Estimates for ideal, clean interfaces

Task: estimate the surrogate r2SCAN+rVV10 result for the Pm-3m PaIr3(110)/Fd-3m ZnGa2O4(100) interface (remark: this method failed a lab check: work of separation).
Answer: separation work 3.76 J m-2

Q: What does surrogate r2SCAN+rVV10 give for P42/mnm Ti2N(110) on P63/mmc Zr2InN(0001)?
A: The separation work is 3.23 J m-2.

Task: estimate the surrogate r2SCAN+rVV10 result for the Pbcn Mo2C(111)/P63/mmc Zr(10-11) interface.
Answer: separation work 4.47 J m-2

Task: estimate the surrogate r2SCAN+rVV10 result for the P-62m Pd2Si(11-21)/I-42d CdSnAs2(110) interface (remark: this method failed a lab check: work of separation).
Answer: separation work 1.41 J m-2

Task: estimate the surrogate r2SCAN+rVV10 result for the F-43m CuI(100)/I4/mmm Ba2ZrO4(001) interface.
Answer: separation work 0.77 J m-2

Task: estimate the surrogate r2SCAN+rVV10 result for the I41/amd ThCl4(101)/P42/mnm GeO2(100) interface.
Answer: separation work 0.25 J m-2

Task: estimate the surrogate r2SCAN+rVV10 result for a film of Co(0001) on β-NaFeO2-type MgSiN2(100) (remark: this method failed its lab check).
Answer: ideal work of separation (W_sep) 2.37 J m-2

Task: estimate the surrogate r2SCAN+rVV10 result for the Fm-3m Pb(100)/R-3m CuInO2(01-12) interface (remark: this method failed a lab check: work of separation).
Answer: separation work 0.73 J m-2

Task: estimate the surrogate r2SCAN+rVV10 result for a film of In(101) on fluorite-type PbF2(111) (remark: this method failed a lab check: a work of adhesion's change between two substrates).
Answer: ideal work of separation (W_sep) 0.46 J m-2

Q: What does surrogate r2SCAN+rVV10 give for the P63/mmc Ti2AlN(0001)/Pm-3n Mo3Ga(110) interface?
A: The separation work is 4.75 J m-2.

Q: What does surrogate r2SCAN+rVV10 give for the P63mc ZnS(10-10) [4H polytype]/Cmc21 Rb2S3(110) interface?
A: The separation work is 0.4 J m-2.

Task: estimate the surrogate r2SCAN+rVV10 result for the P6/mmm SrAg5(10-10)/P4/nmm BaHBr(001) interface (remark: this method failed a lab check: work of separation).
Answer: separation work 0.46 J m-2

Task: estimate the surrogate r2SCAN+rVV10 result for the R-3m PdCoO2(01-12)/R-3m CuAlO2(11-20) interface (remark: this method failed a lab check: work of separation).
Answer: separation work 1.36 J m-2

Q: What does surrogate r2SCAN+rVV10 give for the Fd-3m ZrW2(110)/Fd-3m La2Zr2O7(110) interface (remark: this method failed a lab check: work of separation)?
A: The separation work is 1.58 J m-2.

Task: estimate the surrogate r2SCAN+rVV10 result for the P63/mmc MoTe2(0001)/P63mc InN(11-20) interface.
Answer: separation work 0.47 J m-2

Task: estimate the surrogate r2SCAN+rVV10 result for the Fd-3m MgCu2(110)/Fm-3m Co(110) interface.
Answer: separation work 3.78 J m-2